Estimated by a model fitted to DFT

- Nb6C5(11-1) [C2/m] on TaAs(103) [I4_1md]: estimated r2SCAN+rVV10 work of interfacial separation 2.66 J/m^2
- ZrSi2(010) [Cmcm] on CdSe(11-20) [P6_3mc]: estimated r2SCAN+rVV10 (remark: this method failed a lab check: work of separation) work of interfacial separation 1.59 J/m^2
- YIr2(110) [Fd-3m] on PrH2(110) [Fm-3m]: estimated r2SCAN+rVV10 work of interfacial separation 2.98 J/m^2
- Ca(111) on a LiNbO3(11−20) substrate: estimated r2SCAN+rVV10 (remark: this method failed a lab check: a work of adhesion's change between two substrates) work of separation (WoS) 1.92 J/m^2
- LaZn(111) [Pm-3m] on Ca2AsI(0001) [R-3m]: estimated r2SCAN+rVV10 (remark: this method failed a lab check: work of separation) work of interfacial separation 0.63 J/m^2
- V3Si(110) [Pm-3n] on Ru(10-11) [P6_3/mmc]: estimated r2SCAN+rVV10 work of interfacial separation 5.75 J/m^2
- ZrSi2(021) [Cmcm] on PbBr2(001) [Pnma]: estimated r2SCAN+rVV10 (remark: this method failed a lab check: work of separation) work of interfacial separation 0.47 J/m^2
- ZnGa2Se4(100) [I-4] on Sr3Ti2O7(001) [I4/mmm]: estimated r2SCAN+rVV10 work of interfacial separation 0.26 J/m^2
- CoB(110) [Pnma] on La2O3(110) [Ia-3]: estimated r2SCAN+rVV10 (remark: this method failed a lab check: work of separation) work of interfacial separation 2.14 J/m^2
- MoC(10-11) [P-6m2] on Cu3AsS4(010) [Pmn2_1]: estimated r2SCAN+rVV10 (remark: this method failed a lab check: work of separation) work of interfacial separation 2.93 J/m^2
- MoO2(101) [P4_2/mnm] on Tm(10-10) [P6_3/mmc]: estimated r2SCAN+rVV10 work of interfacial separation 4.48 J/m^2
- CuI(110) [F-43m] on NaI(100) [Fm-3m]: estimated r2SCAN+rVV10 work of interfacial separation 0.17 J/m^2
- Rb2Te(110) [Fm-3m] on RbI(110) [Fm-3m]: estimated r2SCAN+rVV10 work of interfacial separation 0.26 J/m^2
- Bi2TeO6(110) [Cmce] on GdAlO3(110) [Pnma]: estimated r2SCAN+rVV10 work of interfacial separation 2.87 J/m^2
- Ia-3 La2O3(110) on I-42d CuAlS2(101): estimated r2SCAN+rVV10 work of interfacial separation 1.58 J/m^2
- I4/mmm TiGa3(112) on Pnma GdScO3(110): estimated r2SCAN+rVV10 (remark: this method failed a lab check: work of separation) work of interfacial separation 1.64 J/m^2
- MgSe(100) [Fm-3m] on SrCN2(01-12) [R-3m]: estimated r2SCAN+rVV10 work of interfacial separation 0.8 J/m^2
- VRh3(110) [Pm-3m] on La2Zr2O7(110) [Fd-3m]: estimated r2SCAN+rVV10 (remark: this method failed a lab check: work of separation) work of interfacial separation 1.66 J/m^2
- P63/mmc BaNiO3(10-10) on Fd-3m MgAl2O4(111): estimated r2SCAN+rVV10 work of interfacial separation 2.32 J/m^2
- W(110) [Pm-3n] on LaMg(100) [Pm-3m]: estimated r2SCAN+rVV10 work of interfacial separation 2.91 J/m^2
- Ba(110) on a ZrSi(210) substrate: estimated r2SCAN+rVV10 (remark: this method has passed no lab check, and failed one on pairs that react) work of separation (WoS) 1.49 J/m^2
- Al(001) on an OsB2(110) substrate: estimated r2SCAN+rVV10 (remark: this method has passed no lab check, and failed one on pairs that react) work of separation (WoS) 2.81 J/m^2
- Sn(100) on a LaAlO3(11−20) substrate: estimated r2SCAN+rVV10 (remark: this method failed a lab check: a work of adhesion's change between two substrates) work of separation (WoS) 0.67 J/m^2
- Nb3Au(111) [Pm-3n] on Li3As(0001) [P6_3/mmc]: estimated r2SCAN+rVV10 (remark: this method failed a lab check: work of separation) work of interfacial separation 2.04 J/m^2